# Surrogate-model predictions for known or invented materials (not calculations)

ML-r²SCAN run on orthorhombic Na₂BaO₂ (space group Pbcn, No. 60), absolute temperature 300 K finished: median phonon mean free path for heat conduction = 11 nm
ML-r²SCAN run on orthorhombic CaPdO₃ (space group Cmcm, No. 63), absolute temperature 300 K finished: median phonon mean free path for heat conduction = 42 nm
ML-r²SCAN run on triclinic Lu₂CuB₄O₁₀ (space group P1̄, No. 2), absolute temperature 300 K finished: median phonon mean free path for heat conduction = 63 nm
ML-r²SCAN run on monoclinic ScKO₄ (space group C2/c, No. 15), absolute temperature 300 K finished: median phonon mean free path for heat conduction = 7 nm
ML-r²SCAN run on cubic In₄GeO₈ (space group I23, No. 197), absolute temperature 300 K finished: median phonon mean free path for heat conduction = 56 nm
ML-r2SCAN+rVV10 run on Na3CuTe2 (space group Pnma), at 300 K finished: median phonon mean free path for heat conduction = 13 nm
ML-r²SCAN run on trigonal BeZn₂As₂ (space group P3̄m1, No. 164), absolute temperature 300 K finished: median phonon mean free path for heat conduction = 13 nm
ML-r2SCAN+rVV10 run on cubic GdBi₃O₆ (space group Ia3̄, No. 206), absolute temperature 300 K finished: median phonon mean free path for heat conduction = 20 nm
ML-r2SCAN+U+rVV10 run on Na2TlTiCl6 (space group P1), at 300 K finished: median phonon mean free path for heat conduction = 7 nm
ML-r²SCAN run on triclinic YMo₅ReSe₈ (space group P1, No. 1), absolute temperature 300 K finished: median phonon mean free path for heat conduction = 25 nm
ML-r²SCAN run on rhombohedral MgBiRhF₆ (space group R3̄m, No. 166), absolute temperature 300 K finished: median phonon mean free path for heat conduction = 16 nm
ML-r²SCAN run on triclinic ordered MgTe₀.₈Se₀.₁S₀.₁ (space group P1̄, No. 2), absolute temperature 300 K finished: median phonon mean free path for heat conduction = 102 nm
ML-r2SCAN+U run on trigonal Tl₂Ni₂O₇ (space group P3̄m1, No. 164), absolute temperature 300 K finished: median phonon mean free path for heat conduction = 33 nm
ML-r²SCAN run on monoclinic ordered Cd₀.₅Zn₀.₅S (space group Cc, No. 9), absolute temperature 300 K finished: median phonon mean free path for heat conduction = 190 nm
ML-r²SCAN run on trigonal Mg₆TeS₅ (space group P3, No. 143), absolute temperature 300 K finished: median phonon mean free path for heat conduction = 66 nm
ML-r²SCAN run on orthorhombic CaAg₂HfO₄ (space group P2₁2₁2₁, No. 19), absolute temperature 300 K finished: median phonon mean free path for heat conduction = 13 nm
ML-r²SCAN run on tetragonal YZnSbO (space group P4/nmm, No. 129), absolute temperature 300 K finished: median phonon mean free path for heat conduction = 7 nm
ML-r²SCAN run on Ac2MoO6 (space group P212121), at 300 K finished: median phonon mean free path for heat conduction = 28 nm
ML-r2SCAN+rVV10 run on orthorhombic GeP₂ (space group Pbam, No. 55), absolute temperature 300 K finished: median phonon mean free path for heat conduction = 78 nm
ML-r²SCAN run on monoclinic Sn₂Se₅ (space group C2/c, No. 15), absolute temperature 300 K finished: median phonon mean free path for heat conduction = 13 nm
ML-r²SCAN run on monoclinic SbBO₃ (space group C2/c, No. 15), absolute temperature 300 K finished: median phonon mean free path for heat conduction = 12 nm
ML-r2SCAN+rVV10 run on BaGdCuSeS2 (space group Cmcm), at 300 K finished: median phonon mean free path for heat conduction = 24 nm
ML-r2SCAN+U run on monoclinic TaZn₂Co₂Ge₄O₁₄ (space group Pm, No. 6), absolute temperature 300 K finished: median phonon mean free path for heat conduction = 36 nm
ML-r2SCAN+U+rVV10 run on rhombohedral ScCo₃O₈ (space group R3̄m, No. 166), absolute temperature 300 K finished: median phonon mean free path for heat conduction = 77 nm
ML-r2SCAN+rVV10 run on orthorhombic ordered Na₀.₅Li₀.₅ZnP (space group P222₁, No. 17), absolute temperature 300 K finished: median phonon mean free path for heat conduction = 27 nm
ML-r2SCAN+rVV10 run on orthorhombic AlOBr (space group Pmmn, No. 59), absolute temperature 300 K finished: median phonon mean free path for heat conduction = 43 nm
ML-r²SCAN run on BaMgO2 (space group Pnma), at 300 K finished: median phonon mean free path for heat conduction = 24 nm
ML-r2SCAN+rVV10 run on orthorhombic GaOBr (space group Pca2₁, No. 29), absolute temperature 300 K finished: median phonon mean free path for heat conduction = 9 nm
ML-r²SCAN run on Ni2WO4 (space group P-1), at 300 K finished: median phonon mean free path for heat conduction = 38 nm
ML-r²SCAN run on Sr6SiO8 (space group Fm-3m), at 300 K finished: median phonon mean free path for heat conduction = 34 nm
ML-r²SCAN run on Ca2Mg(BO3)2 (space group C2/m), at 300 K finished: median phonon mean free path for heat conduction = 6 nm
ML-r²SCAN run on monoclinic YBTe₃ (space group P2₁/c, No. 14), absolute temperature 300 K finished: median phonon mean free path for heat conduction = 22 nm